Estimated by a model fitted to DFT

With estimated r2SCAN+rVV10, we obtain for a P4̄3m Cu₃TaSe₄ (110)/Fddd RuGa₂ (111) stack a work per unit area to separate the interface into two free surfaces of 1.14 J/m^2.
With estimated r2SCAN+rVV10, we obtain for P6/mmm LaCu2(10-10) on R-3c GaF3(01-12) (remark: this method failed a lab check: work of separation) a work per unit area to separate the interface into two free surfaces of 2.18 J/m^2.
Calculations on a F4̄3m ScPtSb (100)/P6₃mc CdSe (101̄0) stack with estimated r2SCAN+rVV10 yield a work per unit area to separate the interface into two free surfaces of 0.97 J/m^2.
With estimated r2SCAN+rVV10, we obtain for a Fm3̄m CdO (100)/Fm3̄m CaO (100) stack a work per unit area to separate the interface into two free surfaces of 2 J/m^2.
With estimated r2SCAN+rVV10, we obtain for a Fm3̄m PtSn₂ (110)/I4̄2d CuInS₂ (110) stack (remark: this method failed a lab check: work of separation) a work per unit area to separate the interface into two free surfaces of 0.73 J/m^2.
With estimated r2SCAN+rVV10, we obtain for Pm-3m CuAu3(100) on Fm-3m SnF3(100) (remark: this method failed a lab check: work of separation) a work per unit area to separate the interface into two free surfaces of 0.6 J/m^2.
With estimated r2SCAN+rVV10, we obtain for a Fm3̄m Co₂FeGa (100)/F4̄3m GaSb (100) stack (remark: this method failed a lab check: work of separation) a work per unit area to separate the interface into two free surfaces of 2.17 J/m^2.
With estimated r2SCAN+rVV10, we obtain for Pm-3m NdCd(110) on P3221 SiO2(10-10) (remark: this method failed a lab check: work of separation) a work per unit area to separate the interface into two free surfaces of 2.82 J/m^2.